# Approximate values from a learned model for known or invented materials (not simulated directly)

With ML-RPBE, we obtain for Lu₃Ga (10-16) [P6₃/mmc] an energy of hydrogen adsorption with the revised Perdew–Burke–Ernzerhof (RPBE) functional of -0.93 eV.
With ML-r2SCAN with HSE06 band edges, we obtain for a N-on-W antisite in Zr₃WN₆ [Ia-3] (remark: further charges may be stable) an ε(0/-) − E_v of 0.96 eV.
Calculations on AlAs(110) [F-43m] deposited on Sc₂Si₂O₇(010) [C2/m] with ML-r2SCAN+rVV10 (remark: this method failed a lab check) yield a W_sep of 0.99 J/m2.
Calculations on Na₂TiBrCl₅ [I4mm] with ML-r2SCAN+rVV10 yield a hole mass of 1.51 m_e.